Surrogate-model predictions

| Crystal | Case | Theory | Result |
|---|---|---|---|
| AlAs | mobile interstitial Co in the +2 charge state, zinc-blende | estimated r2SCAN | hopping barrier for long-range diffusion 0.7 eV |
| monoclinic ZrO2 | Ga_Zr-Cr_i complex | estimated HSE06 | equilibrium binding energy at the host's own trapped hole's level 0.61 eV |